formula & space group & case & method & remark & result \\
\hline
amorphous Y₂₅.₉Sc₁₅.₂O₅₃.₆N₅.₃ & - & - & ML-r2SCAN & a learned potential made the glass & predicted Eg including tail states 3.21 eV \\
amorphous Fe44Co48Ni8 & - & - & ML-r2SCAN & a learned potential made the glass & formation energy relative to the pure elements 0.06 eV/atom \\
orthorhombic Cs1 In1 O1 & Cmce & - & ML-r2SCAN+rVV10 & - & ΔEf -1.32 eV/atom \\
cubic Cs₂TeCl₆ (100)/tetragonal Rb₂HgO₂ (001) heterojunction & - & - & ML-r2SCAN+rVV10 with HSE06 band edges & - & valence-band offset (Cs₂TeCl₆ minus Rb₂HgO₂) -1.02 eV \\
CaSnO₃/NaSbO₃, (001) orientation, at the in-plane lattice constant of Ca₀.₅Pb₀.₅TiO₃ & - & - & an ML model of a dielectric-dependent hybrid with spin–orbit coupling & this method failed a lab check & valence-band offset (CaSnO₃ minus NaSbO₃) 0.10 eV \\
tetragonal Fe2 Ge5 Nb3 V7(110) surface & P422 & - & ML-RPBE & - & RPBE adsorption energy of CO -2.13 eV \\
tetragonal Sb1 Te1 Y1 Zn1(101) surface & P4/nmm & - & ML-r2SCAN & - & specific surface energy 0.44 J m-2 \\
monoclinic Ag1 In1 Mg3 O5 & Cm & - & ML-PBEsol & - & modulus of rigidity 58 GPa \\
KTaO₃/La₀.₅Y₀.₅Sc₀.₅Lu₀.₅O₃, (001) orientation, at the in-plane lattice constant of YInO₃ & - & - & an ML model of a dielectric-dependent hybrid with spin–orbit coupling & this method failed a lab check & conduction-band offset (La₀.₅Y₀.₅Sc₀.₅Lu₀.₅O₃ minus KTaO₃) 3.03 eV \\
triclinic Cd5 Mo4 O30 Sr10 Te1 & P1̄ & - & ML-r2SCAN & - & predicted Eg 2.58 eV \\
monoclinic Ca1 Ge4 O9 & C2 & lithium substituting for calcium, under the most favorable growth conditions for the defect & ML-r2SCAN with HSE06 band edges & further charges may be stable & E_form (EF at midgap) 1.29 eV \\
Hg2Ge2AsP3 & C2 & (201) surface & ML-r2SCAN & - & specific surface energy 0.59 J m-2 \\
amorphous Nb/La-doped TiO₂ (8 cation % Nb and 8 cation % La) & - & - & ML-r2SCAN with HSE06's shift & a learned potential made the glass; this method failed a lab check & predicted Tauc gap 4.06 eV \\
amorphous Ta/Ge-doped TiO₂ (9 cation % Ta and 6 cation % Ge) & - & - & ML-r2SCAN+rVV10 & a learned potential made the glass & Young's modulus 116 GPa \\
CdSe (0001̄)/ZrIr₃ interface & - & - & ML-r2SCAN & - & interfacial energy per unit area (γ_int) 0.60 J m-2 \\
tetragonal Be1 Se2 Zn1 & I4̄2d & temperature: 300 & ML-r2SCAN+rVV10 & - & mean κ_lat at 300 K with no phonon–isotope scattering (r2SCAN phonon BTE) 20.3 W/(m·K) \\